formula & symmetry & system & theory & result \\
\hline
Hf15Pd2Pt3 & P-6m2 & (11-24) surface & ML-RPBE & O adsorption energy (RPBE) -3.43 eV \\
Ti$_5$SiP$_2$ & I4/mcm, #140 & (101) facet & ML-RPBE & E$_{ads}$ of CO (RPBE) -2.70 eV \\
Pb$_3$NbTe$_4$ & P-31m, #162 & (11-20) facet & an ML model of the study of adsorption in HSE06+D4 (starting from r²SCAN+rVV10's structures) & O* adsorption energy ΔE$_{ads}$ (hybrid DFT, HSE06+D4) -0.34 eV \\
hafnium trisulfide & Cmcm, #63 & (010) facet & ML-r2SCAN & r²SCAN adsorption energy of Cl 0.94 eV \\